These notes report only estimates from a machine-learned model of what the named methods would give, not calculations or measurements. Some random noise has been added.

The ML-HSE data give the binding energy (energy cost of separating the pair) for neutral pair from neutral constituents for a pair made of P substituting for O and the Ag interstitial in m-HfO<sub>2</sub> as 3.29 eV.
The ML-HSE functional places the total vacancy-dopant binding energy for the vacancy-centred GaNV cluster in diamond cubic silicon (remark: all defects neutral) at 3.9 eV.
Q: What is the ML-HSE defect-pair binding energy for Sn on the Mo sublattice immediately neighbouring one vanadium atom adsorbed on the sheet in MoSe$_{2}$ monolayer (remark: all defects neutral)? A: about 2.90 eV.
Using ML-r²SCAN, we find that the segregation energy (dopant energy at the best interface site minus that inside the semiconductor) for O at an interstitial site at the interface of PdGa on Si(100) (remark: an idealized interface) is about -0.3 eV.
Property: work of separation; system: the Sb(0001)-on-Ni$_{2}$Si(100) interface carrying 1.0e15 atoms/cm² of Ti (remark: not checked against measurements); ML-r²SCAN value: 2.18 J/m².
For a rhenium–iron defect pair (Re_Si–Fe_Si) in alpha-quartz silica (No. 154), the association energy (neutral pair from neutral constituents, energy cost of separating the pair) expected from ML-HSE is 2.39 eV.
ML-r2SCAN+rVV10 impurity-modified work of separation for the Co(0001)/BaO(001) interface after the addition of N at a coverage of 1/2 ML (remark: this method failed a lab check: a work of adhesion's change between two substrates): about 1.3 J/m².
For the Pt(001)/WO$_{3}$(010) stack with 3.6e14 B atoms per square centimetre between the layers (remark: not checked against measurements), ML-r²SCAN gives the interfacial work of separation (both surfaces relaxed, impurity retained by the one that binds it more strongly) as 0.73 J/m².
ML-r²SCAN | the Co interstitial in the interfacial region of NbS/Si(100) (remark: an idealized interface) | segregation energy | -2.2 eV
For substitutional Sn at the interface of Pd (fcc) on Ge(100) (remark: an idealized interface), we find the ML-r²SCAN best-site segregation energy to be about -1.0 eV.
